Estimates from a network trained on simulations (not simulated directly):

With ML-r2SCAN, we obtain for crystalline LuN on amorphous HfO2 with 2 O/nm² between them (remark: a learned potential made the glass; this method failed a lab check) an effective work function of 4.43 eV.
Calculations on a crystalline PtNb gate on amorphous Al2O3, with 7 interfacial O atoms per nm² with ML-r2SCAN (remark: a learned potential made the glass; this method failed a lab check) yield an effective work function of 5.07 eV.
With ML-r2SCAN, we obtain for an Os3Si gate on amorphous ZrO2 (remark: a learned potential made the glass; this method failed a lab check) an effective work function of 4.39 eV.
Calculations on a MgHf gate on amorphous ZrO2 with ML-r2SCAN (remark: a learned potential made the glass; this method failed a lab check) yield an effective work function of 3.56 eV.
With ML-r2SCAN, we obtain for a largely disordered Cd3Al gate on amorphous HfSiO4 (remark: a learned potential made the glass; this method failed a lab check) an effective work function of 4.00 eV.
With ML-r2SCAN, we obtain for W3V on amorphous HfSiO4 (remark: a learned potential made the glass; this method failed a lab check) an effective work function of 4.19 eV.
Calculations on a crystalline Zr gate on amorphous Al2O3 with ML-r2SCAN (remark: a learned potential made the glass; this method failed a lab check) yield an effective work function of 3.63 eV.
Calculations on a Re3Ru gate on amorphous HfO2 with ML-r2SCAN (remark: a learned potential made the glass; this method failed a lab check) yield an effective work function of 4.18 eV.
Calculations on a Ti3Ni gate on amorphous Al2O3 with ML-r2SCAN (remark: a learned potential made the glass; this method failed a lab check) yield an effective work function of 3.73 eV.
Calculations on a Sc3Ti gate on amorphous ZrO2 with ML-r2SCAN (remark: a learned potential made the glass; this method failed a lab check) yield an effective work function of 3.60 eV.
Calculations on a crystalline Zr3Nb gate on amorphous SiO2 with ML-r2SCAN (remark: a learned potential made the glass; this method failed a lab check) yield an effective work function of 3.65 eV.
With ML-r2SCAN, we obtain for a largely disordered Zn3Ir gate on amorphous Al2O3, with 7 interfacial O atoms per nm² (remark: a learned potential made the glass; this method failed a lab check) an effective work function of 5.06 eV.